tetragonal Cd2SiGe2Te3S4 (I-42m, no. 121)
functional: ML-DFT (r2SCAN)
electronic polarisability: 54.8 Å³ per formula unit

monoclinic Gd2OSe2 (P21/c, no. 14)
functional: ML-hybrid DFT (HSE06)
electronic polarisability: 16.9 Å³ per formula unit

monoclinic KPrSiSe4 (P21, no. 4)
functional: ML-hybrid DFT (HSE06)
electronic polarisability: 26.9 Å³ per formula unit

monoclinic K3PtF7 (Cm, no. 8)
functional: ML-DFT (r2SCAN)
electronic polarisability: 12.3 Å³ per formula unit

orthorhombic MgZnSe2 (Pnma, no. 62)
functional: ML-hybrid DFT (HSE06)
electronic polarisability: 13.5 Å³ per formula unit

CsNa2Sb (Fm-3m)
functional: ML-r2SCAN and r2SCAN+rVV10
electronic polarisability: 19.8 Å³ per formula unit

monoclinic RbLiMgO2 (C2/m, no. 12)
functional: ML-hybrid DFT (HSE06)
electronic polarisability: 6.16 Å³ per formula unit

cubic RhPSe (P213, no. 198)
functional: ML-hybrid DFT (HSE06)
electronic polarisability: 9.7 Å³ per formula unit

LaYTeSO (P21)
functional: ML-r2SCAN and HSE06
electronic polarisability: 18.1 Å³ per formula unit

tetragonal Ba4As2S (I4/mmm, no. 139)
functional: ML-hybrid DFT (HSE06)
electronic polarisability: 41.9 Å³ per formula unit

tetragonal Y2Cu2O2TeS (P4mm, no. 99)
functional: ML-DFT (r2SCAN)
electronic polarisability: 21.1 Å³ per formula unit

K2Sr4B2P6O23 (I-4m2)
functional: ML-DFT (r2SCAN)
electronic polarisability: 41.4 Å³ per formula unit

monoclinic PdSeO3 (palladium selenite) (P21/m, no. 11)
functional: ML-r2SCAN and r2SCAN+rVV10
electronic polarisability: 9.6 Å³ per formula unit

trigonal RaTa2O6 (P-31m, no. 162)
functional: ML-DFT (r2SCAN)
electronic polarisability: 16.6 Å³ per formula unit

monoclinic Ba8CaSb6O8 (C2, no. 5)
functional: ML-DFT (r2SCAN)
electronic polarisability: 85 Å³ per formula unit

monoclinic In4Bi3Ir2RhO18 (Pc, no. 7)
functional: ML-DFT (r2SCAN)
electronic polarisability: 54.0 Å³ per formula unit

BaCa2Sb2 (P-3m1)
functional: ML-r2SCAN and r2SCAN+rVV10
electronic polarisability: 30.6 Å³ per formula unit

monoclinic Y3BiO7 (P21, no. 4)
functional: ML-hybrid DFT (HSE06)
electronic polarisability: 18.6 Å³ per formula unit

hexagonal Ba5O(PO4)3 (P63/m, no. 176)
functional: ML-hybrid DFT (HSE06)
electronic polarisability: 32.9 Å³ per formula unit

K6Rb4Mg5Cu10F40 (R-3m)
functional: ML-hybrid DFT (HSE06)
electronic polarisability: 50.2 Å³ per formula unit

triclinic Rb21Al2V7S21O10 (P-1, no. 2)
functional: ML-hybrid DFT (HSE06)
electronic polarisability: 85 Å³ per formula unit

orthorhombic Mg6Sn2Si (Immm, no. 71)
functional: ML-hybrid DFT (HSE06)
electronic polarisability: 39.4 Å³ per formula unit

Ba3P2S8 (R-3m)
functional: ML-hybrid DFT (HSE06)
electronic polarisability: 44.4 Å³ per formula unit

monoclinic Al3O2(BO3) (P21/c, no. 14)
functional: ML-hybrid DFT (HSE06)
electronic polarisability: 8.6 Å³ per formula unit

rhombohedral Cd2Ga3ScS8 (R-3m, no. 166)
functional: ML-hybrid DFT (HSE06)
electronic polarisability: 44.0 Å³ per formula unit

orthorhombic CaAl2(PO4)2F2 (P212121, no. 19)
functional: ML-hybrid DFT (HSE06)
electronic polarisability: 12.9 Å³ per formula unit

triclinic CrV(PO4)2Cl2 (P-1, no. 2)
functional: ML-hybrid DFT (HSE06)
electronic polarisability: 22.9 Å³ per formula unit

orthorhombic BaB4S7 (Pmn21, no. 31)
functional: ML-DFT (r2SCAN)
electronic polarisability: 30.2 Å³ per formula unit

BaSrNd2Pd3O8 (P-1)
functional: ML-DFT (r2SCAN)
electronic polarisability: 31.0 Å³ per formula unit

monoclinic Na6LiScAl2Sn2O12 (C2/m, no. 12)
functional: ML-DFT (r2SCAN)
electronic polarisability: 24.6 Å³ per formula unit

tetragonal Cd2SiTe4 (I-42m, no. 121)
functional: ML-DFT (r2SCAN)
electronic polarisability: 38.6 Å³ per formula unit

rhombohedral Pd3SnP16F48 (R3m, no. 160)
functional: ML-r2SCAN and r2SCAN+rVV10
electronic polarisability: 60.4 Å³ per formula unit